Estimated by a model fitted to DFT

Task: estimate the estimated DFT-HSE06 result for C on O's site next to interstitial Li in wurtzite ZnO [P63mc] (remark: shallow levels aren't counted).
Answer: (+/0) level relative to the valence band maximum 1.41 eV

Task: estimate the estimated DFT-HSE06 result for a nearest-neighbor Ni$_{i}$–F$_{i}$ pair in baddeleyite-type hafnium oxide (remark: shallow levels aren't counted).
Answer: (2+/+) level relative to the valence band maximum 1.23 eV

Task: estimate the ML-predicted DFT-HSE06 result for a nearest-neighbor In$_{Si}$–Ag$_{Si}$ pair in Si (silicon) (remark: shallow levels aren't counted).
Answer: (+/0) level relative to the valence band maximum 0.17 eV

Task: estimate the ML-predicted DFT-HSE06 result for a nearest-neighbor H$_{i}$–Br$_{O}$ pair in bixbyite indium oxide [#206] (remark: shallow levels aren't counted).
Answer: (4+/2+) level relative to the valence band maximum 0.07 eV

Q: What does ML-estimated DFT-HSE06 give for a nearest-neighbor Y$_{Mo}$–Ga$_{S}$ pair in 2H-molybdenum disulfide (remark: shallow levels aren't counted)?
A: The (+/0) level relative to the valence band maximum is 0.11 eV.

Q: What does ML-predicted DFT-HSE06 give for C on F's site next to Te on F's site in CaF2 [Fm-3m] (remark: shallow levels aren't counted)?
A: The (4+/2+) level relative to the valence band maximum is 3.99 eV.

Q: What does ML-estimated DFT-HSE06 give for a nearest-neighbor Ga$_{i}$–Ta$_{Ga}$ pair in GaN (gallium nitride) (remark: shallow levels aren't counted)?
A: The (3+/2+) level relative to the valence band maximum is 2 eV.

Task: estimate the ML-DFT-HSE06 result for As on O's site next to Hf on In's site in InGaZnO4 [P2/m] (an ordered alloy) (remark: shallow levels aren't counted).
Answer: (2+/+) level relative to the valence band maximum 1.58 eV

Q: What does ML-DFT-HSE06 give for a nearest-neighbor C$_{i}$–Zr$_{B}$ pair in h-boron nitride [#194] (remark: shallow levels aren't counted)?
A: The (+/0) level relative to the valence band maximum is 2.58 eV.

Q: What does ML-DFT-HSE06 give for a nearest-neighbor Fe$_{i}$–N$_{O}$ pair in monoclinic gallium oxide (remark: shallow levels aren't counted)?
A: The (+/0) level relative to the valence band maximum is 2.77 eV.

Task: estimate the ML-estimated DFT-HSE06 result for Se on O's site next to Sn on Si's site in α-quartz SiO2 [P3221] (remark: shallow levels aren't counted).
Answer: acceptor ionization energy (0/-) 6.01 eV

Task: estimate the ML-estimated DFT-HSE06 result for a nearest-neighbor Zn$_{Zr}$–Ca$_{Zr}$ pair in zircon (ZrSiO$_4$) (remark: shallow levels aren't counted).
Answer: (-/2-) level relative to the valence band maximum 1.25 eV

Q: What does ML-predicted DFT-HSE06 give for a nearest-neighbor Cr$_{i}$–Re$_{Zr}$ pair in baddeleyite (zirconia) (remark: shallow levels aren't counted)?
A: The (+/0) level relative to the valence band maximum is 3.85 eV.

Task: estimate the ML-predicted DFT-HSE06 result for a nearest-neighbor Ta$_{Al}$–S$_{N}$ pair in AlN (aluminum nitride) (remark: shallow levels aren't counted).
Answer: (2+/+) level relative to the valence band maximum 3.41 eV

Task: estimate the surrogate DFT-HSE06 result for a nearest-neighbor V$_{B}$–Ag$_{B}$ pair in cubic boron arsenide [#216] (remark: shallow levels aren't counted).
Answer: (2-/3-) level relative to the valence band maximum 1.62 eV

Task: estimate the ML-estimated DFT-HSE06 result for P on O's site next to Ta on Hf's site in HfZrO4 [Pc] (an ordered alloy) (remark: shallow levels aren't counted).
Answer: (4+/2+) level relative to the valence band maximum 2.3 eV